# A fitted model's guesses for possibly hypothetical materials (not simulated directly)

When Bi on Ir's site in BiAlIr2S6 [P21/m] is calculated with ML-DD-RSH-CAM (remark: further charges may be stable), the trap level E_t − E_v (+1/0) is 0.55 eV.
We ran ML-HSE06 hybrid DFT on a H_i center in ScVO4 [Cmcm, no. 63] (remark: further charges may be stable) and found that its trap level E_t − E_v (+1/0) is 3.14 eV.
When a V_Zr center in Rb2K2ZrPo4 [P2_1/c, no. 14] is calculated with ML-HSE06 hybrid DFT (remark: further charges may be stable), the trap level E_t − E_v (+1/0) is 0.54 eV.
We ran ML-HSE06 hybrid DFT on a Si_Ga center in GaVO4 [Cmcm, no. 63] (remark: further charges may be stable) and found that its trap level E_t − E_v (+1/0) is 3.79 eV.